Rough figures, taken from calculations and perturbed at random.

The entry for ScOBr on SnSe2 (remark: this method failed a lab check: barrier for holes) records the approximate r²SCAN+rVV10 with HSE06 band edges VBO (SnSe2 relative to ScOBr) as about 1.5 eV.
According to approximate HSE06 hybrid DFT, the (+1/+2) double donor level below the conduction band for As on Si's site next to Sb on Si's site in zinc-blende SiGe (F-43m, an ordered alloy) equals 0.38 eV.
What does approximate r2SCAN meta-GGA give for the segregation energy from bulk In0.5Ga0.5As of bismuth sitting on arsenic or phosphorus sites where the In0.5Ga0.5As layer meets the underlying InP(001) (0.72×10¹⁴ cm⁻²)? 0.0 eV.
Next is diffusion of the Zn_Mg-V_Mg complex in magnesium monoxide (Fm-3m, rock-salt, doubly negative) (remark: 1 of the search's elastic bands or relaxations gave no result, which could hide a lower path), where approximate r2SCAN meta-GGA puts the max. ETS over solute jumps at 1.1 eV.
The approximate HSE06 hybrid DFT result for the pairing energy (positive if bound) for Fermi level at the host's own trapped hole's level of the vacancy–Y complex (V_O–Y_Hf) in hafnium zirconate (Pc, atomically ordered alloy) (remark: the host may rearrange around Y_Hf(+1)) is 0.51 eV.
The migration barrier for 3D percolation that approximate HSE06 hybrid DFT assigns to Sn migration by the interstitial mechanism in AlAs (F-43m, zinc-blende, charge +2) is about 0.97 eV.
For a system consisting of Zn on Cu's site next to a vacancy of Cu in Cu2O (Pn-3m) (remark: the host may rearrange around v_Cu(0)), the approximate HSE06 hybrid DFT pairing energy (positive if bound) for neutral defects is 2.9 eV.
Q: What is the approximate r2SCAN meta-GGA W_sep (unrelaxed) for the interface between Au3Al and a-Al2O3 (remark: a learned potential made the glass)? A: about 1.30 J/m².
If you need the (−3/−1) transition level above the valence band for the H–Mg complex (H_i–Mg_Zr) in monoclinic zirconium(IV) oxide (P21/c), approximate r2SCAN meta-GGA gives 3.6 eV.
Within approximate HSE06 hybrid DFT, the change in the band offsets of Si0.5Ge0.5 relative to Si for tin substituted for germanium or silicon at the interface of Si0.5Ge0.5 grown on Si(110) (1.19×10¹⁴ cm⁻²) (remark: the alloy is an ordered stand-in) comes to about -0.02 eV.
Modelling Nb migration by the vacancy mechanism in Al (Fm-3m, fcc, on Al's site, paired with a vacancy of Al) with approximate r2SCAN meta-GGA, one finds that the migration barrier for 3D percolation is 1.99 eV.
Within approximate r2SCAN meta-GGA, the migration barrier for 3D percolation for vacancy-mediated vanadium diffusion on the Ru sublattice in elemental ruthenium (P63/mmc, hcp) comes to about 2.40 eV.
The approximate r²SCAN with HSE06 band edges hole barrier height for the interface between largely disordered MgNi and a-HfO2, with 2 O/nm² at the interface (remark: a learned potential made the glass; doubtful) is 4.00 eV.
Method: approximate r2SCAN meta-GGA; property: metastable (+1/+2) double donor level above the valence band; structure: the F–N complex (F_i–N_C) in 4H-carborundum (P63mc); value: 0.7 eV.
The approximate r2SCAN meta-GGA prediction for the (−3/−2) triple acceptor level above the valence band of the H–W complex (H_i–W_Hf) in monoclinic hafnium(IV) oxide (remark: some electrons of W_Hf–H_i(-2) may be the host's own; some electrons of W_Hf–H_i(-3) may be the host's own) is about 4.41 eV.
The solute segregation energy ΔE_seg referenced to a bulk-like site in Si obtained with approximate r2SCAN meta-GGA for the Li interstitial at the interface between the Si layer and the underlying Si0.75Ge0.25(001) (0.83×10¹⁴ cm⁻²) (remark: the alloy is an ordered stand-in) is 0.0 eV.
Approximate HSE06+SOC predicts the VBO (MgSe0.75Te0.25 relative to Hg0.5625Mg0.4375Se) for the MgSe0.75Te0.25–Hg0.5625Mg0.4375Se heterointerface on a (001) CdS0.4375Se0.5625 substrate to be about -0.34 eV.
If you need the (+4/+6) transition level above the valence band for the S–C complex (S_O–C_O) in monoclinic gallium sesquioxide (remark: C_O–S_O(+6) may not be converged; C_O–S_O(+4) may not be converged; the host may rearrange around C_O–S_O(+4); the host may rearrange around C_O–S_O(+6)), approximate HSE06 hybrid DFT gives 1.09 eV.
